## Ba2YZrSe4 [P2/m]
ML-r2SCAN+rVV10 results
second-order elastic constant C33: 96 GPa

## Zn2NiPtO6 [C2/m]
ML-r2SCAN+U results
Young's modulus of elasticity: 143 GPa

## SbNiGaO5 [No. 2]
ML-r2SCAN+U results
net magnetization: 0.000 μB per atom

## C16H38I2Br4O2 [No. 2]
ML-r2SCAN+rVV10 shifted to the HSE06 gap results
Δn at 589 nm: 0.143

## B3GaO6 [No. 36]
ML-r2SCANh results
mass density: 3.92 g/cc

## GaC4N2H4Cl3 [No. 15]
ML-r2SCAN+rVV10 results
linear pressure coefficient of Eg: -100 meV/GPa

## Y3FeAl3Si2 [P-62m]
ML-r²SCAN results
interband ε2 at 1 eV: 23.4

## Y2NiSnSe6 [No. 12]
ML-r2SCAN+rVV10 and r2SCAN results
conduction-band Fröhlich electron–phonon coupling constant: 1.17

## Ir(111)–TaSi2(0001) interface
ML-r2SCAN+rVV10 results
remark: this method failed a lab check
work of adhesion (lesser of the work of separation and twice the metal surface energy): 5.6 J m⁻²

## BaFe2Ag [No. 160]
ML-r²SCAN results
electronic DOS g(EF): 0.67 per eV per atom

## Pd5InGe [No. 123]
ML-r²SCAN results
ρ0λ product: 15.5 ×10⁻¹⁶ Ω m²

## Sc3AgAl [No. 63]
ML-r²SCAN results
interband ε2 at 1.5 eV: 19.6

## InGeSe3 [P-31m], interstitial Se, in the growth that favours it most
ML-r2SCAN with HSE06 band edges results
remark: further charges may be stable
E_f(q = 0, EF = E_VBM): 1.50 eV

## ZrPb2O6 [No. 15], promethium dopant on a lead site, under the most favorable growth conditions for the defect
ML-r2SCAN with HSE06 band edges results
remark: further charges may be stable
E_f(q = -1, EF = E_VBM): 2.65 eV

## SrAl2V10Cr2W8 [P4/mmm]
ML-r²SCAN results
magnetization: 0.018 T

## interface of In0.25Ga0.75P with GaAs (substrate: Ge(110))
ML-HSE06 with spin–orbit coupling results
estimated band gap of In0.25Ga0.75P: 1.93 eV